Approximate values: calculated results with some random noise added.

For the Ga–vacancy complex (Ga_Hf–v_O) in ordered Hf0.5Zr0.5O2 (Pc, no. 7, an ordered alloy), the approximate DFT (r2SCAN) ε(2+/+) − E_v is about -0.3 eV.
Approximate hybrid DFT (HSE06) predicts the ε(+/0) − E_v for an O-on-C substitution (O_C) in 3C-SiC to be 2.28 eV.
Approximate hybrid DFT (HSE06) | the Li–H complex (Li_Ga–H_i) in GaN | ε(+/0) − E_v | 0.54 eV
Within approximate hybrid DFT (HSE06), the ε(+/-) − E_v for the Zr–H complex (Zr_Hf–H_i) in monoclinic HfO2 (P2_1/c, no. 14) comes to about 4.3 eV.
The approximate PBE0 result for the ε(8+/6+) − E_v of the C–vacancy complex (C_O–v_O) in baddeleyite-type HfO2 (remark: C_O–v_O(+8) may not be converged; C_O–v_O(+6) may not be converged) is about 1.4 eV.
Checked the approximate PBE0 ε(2-/3-) − E_v for the B–Si complex (B_Si–Si_Hf) in HfSiO4 (I4_1/amd, no. 141) and got about 6.7 eV.
The ε(+/0) − E_v for the Fe–Be complex (Fe_Ga–Be_i) in GaN, according to approximate DFT (r2SCAN), is 3.23 eV.
In this work, the ε(0/-) − E_v for the Y–Zn complex (Y_Al–Zn_Al) in corundum (Al2O3) at the approximate hybrid DFT (HSE06) level is about 1.0 eV.
For reference, the approximate DFT (r2SCAN) ε(0/-) − E_v for a Be-vacancy complex (Be_C–v_C) in C (Fd-3m, no. 227) is about 1.5 eV.
Method: approximate hybrid DFT (HSE06); property: ε(5+/3+) − E_v; structure: the C–In complex (C_O–In_Hf) in monoclinic HfO2 (P2_1/c, no. 14) (remark: the host may rearrange around C_O–In_Hf(+5)); value: 1.69 eV.
This section concerns the C–F complex (C_Si–F_i) in zinc blende Si0.5Ge0.5 (an ordered alloy) (remark: C_Si–F_i(+1) can rearrange into a lower defect; C_Si–F_i(-1) can rearrange into a lower defect), whose ε(+/-) − E_v in approximate DFT (r2SCAN) is about 0.71 eV.
If approximate DFT (r2SCAN) is used for the As–As complex (As_Ge–As_Ge) in rutile GeO2, the resulting ε(2+/0) − E_v is about 2.4 eV.
Method: approximate PBE0; property: ε(3+/2+) − E_v; structure: the N–N complex (N_O–N_O) in monoclinic ZrO2; value: about 2.70 eV.
